Zr3PtSr4O12 in P-1, neutral vacancy on the oxygen sublattice (V_O), O-rich by ML-r²SCAN -> formation energy 3.8 eV
NiScSi2 in Cmcm, neutral vacancy on the silicon sublattice (V_Si), Si-rich by ML-r²SCAN -> formation energy 1.5 eV
Cs2LiScSb2 in Ibam, neutral Cs vacancy, Cs-rich by ML-r²SCAN -> formation energy 2.1 eV
NbPdO4 in I4/mcm, neutral vacancy on the niobium sublattice (V_Nb), Nb-rich by ML-r²SCAN -> formation energy 11.1 eV
Bi7Sc8SbN4 in R-3m, neutral vacancy on the bismuth sublattice (V_Bi), Bi-rich by ML-r²SCAN -> formation energy 0.1 eV
C16H14O4 in P-1, neutral vacancy on the oxygen sublattice (V_O), O-rich by ML-r2SCAN+rVV10 -> formation energy 2.8 eV
BiPt2Y2 in P4/mbm, neutral vacancy on the yttrium sublattice (V_Y), Y-rich by ML-r²SCAN -> formation energy 3.7 eV
YPt3O6 in Cmmm, neutral Pt vacancy, Pt-rich by ML-r²SCAN -> formation energy 0.5 eV
LaGeAsO6 in P312, neutral As vacancy, As-rich by ML-r²SCAN -> formation energy 11.2 eV
InLa3N in Pm-3m, neutral vacancy on the nitrogen sublattice (V_N), N-rich by ML-r²SCAN -> formation energy 4.1 eV
TiY5N5 in C2/m, neutral vacancy on the nitrogen sublattice (V_N), N-rich by ML-r²SCAN -> formation energy 4.1 eV
CsGaTeS in Cc, neutral Te vacancy, Te-rich by ML-r2SCAN+rVV10 -> formation energy 2.3 eV